Estimates for ideal, clean interfaces

* P213 RhSi(110) on R-3m NaLuS2(10-14): ML-predicted r2SCAN+rVV10 (remark: this method failed a lab check: work of separation) W_sep 0.75 J m⁻²
* Ba(110) on MoSi-ended Mo3Si(001) (A15 structure): ML-predicted r2SCAN+rVV10 (remark: this method has passed no lab check, and failed one on pairs that react) W_sep 2.03 J m⁻²
* PdHg(101) [P4/mmm]/MnAs(10-10) [P6_3/mmc] interface: ML-predicted r2SCAN+rVV10 W_sep 1.51 J m⁻²
* ScTaO4(110) [P2/c]/CaMoO4(001) [I4_1/a] interface: ML-predicted r2SCAN+rVV10 W_sep 1.27 J m⁻²
* Pm-3m LuMg(100) on Fm-3m ZrN(100): ML-predicted r2SCAN+rVV10 W_sep 2.32 J m⁻²
* P4/mmm TiAlN2(001) [rock salt (100)] on P21/c TlAsS2(001): ML-predicted r2SCAN+rVV10 (remark: this method failed a lab check: work of separation) W_sep 1.43 J m⁻²
* I4/mmm Pt2Si(112) on Fm-3m AgBr(110): ML-predicted r2SCAN+rVV10 (remark: this method failed a lab check: work of separation) W_sep 1.29 J m⁻²
* V2AlC(0001) [P6_3/mmc]/Pb(110) [Fm-3m] interface: ML-predicted r2SCAN+rVV10 W_sep 2.64 J m⁻²
* YGe(010) [Cmcm]/V2GaC(0001) [P6_3/mmc] interface: ML-predicted r2SCAN+rVV10 W_sep 3.57 J m⁻²
* Nb3B2(111) [P4/mbm]/Re(0001) [P6_3/mmc] interface: ML-predicted r2SCAN+rVV10 W_sep 5.26 J m⁻²
* R-3m TlErS2(0001) on P42/mmc PtS(100): ML-predicted r2SCAN+rVV10 W_sep 0.81 J m⁻²
* Ta2N(10-10) [P-31m]/Ti5Si3(10-10) [P6_3/mcm] interface: ML-predicted r2SCAN+rVV10 W_sep 4.86 J m⁻²
* La(001) bonded to Sr-terminated SrMoO3(001) (cubic perovskite type): ML-predicted r2SCAN+rVV10 (remark: this method has passed no lab check, and failed one on pairs that react) W_sep 1.31 J m⁻²
* RuB2(001) [Pmmn]/AgYTe2(101) [P-42_1m] interface: ML-predicted r2SCAN+rVV10 (remark: this method failed a lab check: work of separation) W_sep 1.82 J m⁻²
* Im-3m Ir3Ge7(110) on P63/mmc Tc(0001): ML-predicted r2SCAN+rVV10 W_sep 3.5 J m⁻²
* Pm-3n V3Sb(100) on I4/mmm In(001): ML-predicted r2SCAN+rVV10 W_sep 2.16 J m⁻²
* C2/m NbTe2(20-1) on P63/mmc Hf3Al3C5(0001): ML-predicted r2SCAN+rVV10 W_sep 1.6 J m⁻²
* Fm-3m NdSe(100) on Fm-3m NbC(100): ML-predicted r2SCAN+rVV10 W_sep 1.34 J m⁻²
* Mo2N(101) [I4_1/amd]/Na(110) [Im-3m] interface: ML-predicted r2SCAN+rVV10 W_sep 1.36 J m⁻²
* I4/m Ti5Te4(100) on Fm-3m Co(100): ML-predicted r2SCAN+rVV10 W_sep 2.02 J m⁻²
* Ir(001) bonded to GeO2(100) (rutile structure): ML-predicted r2SCAN+rVV10 (remark: this method failed a lab check: a work of adhesion's change between two substrates) W_sep 1.4 J m⁻²
* Pt2Te3(0001) [R-3m]/CuBr(110) [F-43m] interface: ML-predicted r2SCAN+rVV10 (remark: this method failed a lab check: work of separation) W_sep 0.23 J m⁻²
* Fd-3m NdPt2(111) on Fd-3m ZrW2(111): ML-predicted r2SCAN+rVV10 W_sep 5.03 J m⁻²
* Pm-3m LaMg(110) on Pnma SrZnO2(001): ML-predicted r2SCAN+rVV10 (remark: this method failed a lab check: work of separation) W_sep 1.85 J m⁻²